Wherever a method is named below, the value is a machine-learned estimate of what it would give, not a calculation or measurement. Some random noise has been added.

For the interface between Pt(001) and rutile-type IrO2(100) containing 8.3 atoms/nm² of S (remark: this method has passed no lab check, and failed one on pairs that react), the estimated r2SCAN+rVV10 film-substrate work of separation (including relaxation, with the impurity remaining on the surface where it is more stable) is 1.0 J/m2.
Checked the estimated r2SCAN+rVV10 work of separation (relaxed separated slabs minus the joined interface, per unit area, with the impurity on its preferred side) for the In(101)/YF3(010) (β-YF3 structure) stack with 9.9e14 atoms/cm² of Mg between the layers (remark: this method failed a lab check: a work of adhesion's change between two substrates) and got 0.7 J/m2.
The estimated r2SCAN value of the relaxed separation work for the TiN(001)-on-PtSi(011) (MnP structure) interface carrying 5.1e14 atoms/cm² of Mn (remark: not checked against measurements) is about 2.1 J/m².
The relaxed work of separation for the Ti(0001)/niobium monoxide-type NbO(110) stack with a sheet density of 8.0e14 O atoms per cm² between the layers (remark: this method has passed no lab check, and failed one on pairs that react), according to estimated r2SCAN+rVV10, is about 3.2 J/m².
The predicted interfacial work of separation (both surfaces relaxed, impurity retained by the one that binds it more strongly) for Sn(100) in contact with rock salt-type LiF(001) across an interface containing 14.1 atoms of O per square nanometre (remark: this method failed a lab check: a work of adhesion's change between two substrates), using estimated r2SCAN+rVV10, is 0.2 J/m2.
Question: For a film of Rh(001) on PdCoO2(01-12) (delafossite structure) with O at 7.0 atoms per nm² at the interface (remark: not checked against measurements), what is the work of separation after relaxation in estimated r2SCAN? Answer: 1.6 J/m².
The estimated r2SCAN+rVV10 impurity-modified work of separation for the CuAu(101)/Ru-ended caesium chloride-type RuSi(111) interface after the addition of 12.7 atoms of Cl per square nanometre (remark: this method has passed no lab check, and failed one on pairs that react) is 1.6 J/m2.
Question: For Cr(110) deposited over F at a coverage of 0.38 ML on rock salt-type NaCl(001) (remark: not checked against measurements), what is the relaxed separation energy per unit area in estimated r2SCAN? Answer: 0.3 J/m².
With estimated r2SCAN+rVV10, the interfacial work of separation (both surfaces relaxed, impurity retained by the one that binds it more strongly) for the interface between Cu(001) and ζ-Fe2N-type V2C(111) containing Cl at an areal density of 3.4 nm^-2 (remark: this method has passed no lab check, and failed one on pairs that react) is about 1.5 J/m2.
For Ir(001) on Na2O(111) (antifluorite structure) with C at an areal density of 6.7 nm^-2 between them (remark: not checked against measurements), the interfacial work of separation (both surfaces relaxed, impurity retained by the one that binds it more strongly) expected from estimated r2SCAN is about 1.0 J/m².
Estimated r2SCAN+rVV10 puts the film-substrate work of separation (including relaxation, with the impurity remaining on the surface where it is more stable) for the Cu(111)-on-rhombohedral trifluoride-type AlF3(01-12) interface carrying Cl at a coverage of 0.31 ML (remark: this method failed a lab check: a work of adhesion's change between two substrates) at 0.5 J/m2.
The film-substrate work of separation (including relaxation, with the impurity remaining on the surface where it is more stable) for the Y(0001)/α-MoB-type MoB(112) stack with 1.4e15 atoms/cm² of N between the layers (remark: this method has passed no lab check, and failed one on pairs that react), according to estimated r2SCAN+rVV10, is about 2.5 J/m².
Question: For Sr(111) bonded to TiAl-ended antiperovskite-type Ti3AlC(001) with 1.67 ML of Cl in between (remark: not checked against measurements), what is the work of separation (relaxed, with the impurity staying on whichever surface gives the lower energy) in estimated r2SCAN? Answer: 0.49 J/m2.
